Estimated by a model fitted to DFT

ML-estimated r2SCAN+rVV10 gives the thallium (0001)–rutile-type iridium oxide (101) interface (remark: this method has passed no lab check, and failed one on pairs that react) an ideal work of separation of 1.47 J m-2.

ML-estimated r2SCAN+rVV10 predicts that tungsten disilicide (001) [I4/mmm] on top of aluminum (111) [Fm-3m] has an ideal work of separation of 2.43 J m-2.

ML-estimated r2SCAN+rVV10 predicts that pentaniobium trisilicide (100) [I4/mcm] on top of VNi3 (001) [I4/mmm] has an ideal work of separation of 4.73 J m-2.

ML-estimated r2SCAN+rVV10 predicts that titanium trialuminide (001) [I4/mmm] on top of titanium disilicide (010) [Cmcm] has an ideal work of separation of 3.62 J m-2.

ML-estimated r2SCAN+rVV10 gives Cmc21 MoP2(010) on Pm-3m NbO(100) an ideal work of separation of 2.53 J m-2.

ML-estimated r2SCAN+rVV10 gives niobium (110) [Im-3m] on top of calcium stannate (10-14) [R-3] (remark: this method failed a lab check: work of separation) an ideal work of separation of 2.83 J m-2.

ML-estimated r2SCAN+rVV10 predicts that Pm-3m ScAl3(111) on Pnma GeSe(100) (remark: this method failed a lab check: work of separation) has an ideal work of separation of 0.93 J m-2.

ML-estimated r2SCAN+rVV10 predicts that indium (101) [I4/mmm] on top of VTc (100) [Pm-3m] has an ideal work of separation of 3.54 J m-2.

ML-estimated r2SCAN+rVV10 gives V2GaC (0001) [P63/mmc] on top of Cr3C (010) [Pnma] an ideal work of separation of 6.05 J m-2.

ML-estimated r2SCAN+rVV10 gives titanium disilicide (021) [Cmcm] on top of zirconium dodecaboride (110) [Fm-3m] an ideal work of separation of 2.98 J m-2.

ML-estimated r2SCAN+rVV10 predicts that Zr5Te6 (10-11) [P-3m1] on top of niobium arsenide (101) [I41md] has an ideal work of separation of 1.57 J m-2.

ML-estimated r2SCAN+rVV10 predicts that copper (100) [Fm-3m] on top of chromium tetraboride (100) [Pnnm] has an ideal work of separation of 3.52 J m-2.

ML-estimated r2SCAN+rVV10 predicts that P4/mmm NbIr(100) on F-43m InSb(110) (remark: this method failed a lab check: work of separation) has an ideal work of separation of 2.55 J m-2.

ML-estimated r2SCAN+rVV10 predicts that Fm-3m Ag(110) on Cmcm TaB(010) has an ideal work of separation of 3 J m-2.

ML-estimated r2SCAN+rVV10 predicts that titanium disilicide (111) [Fddd] on top of TbHg (100) [Pm-3m] has an ideal work of separation of 2.93 J m-2.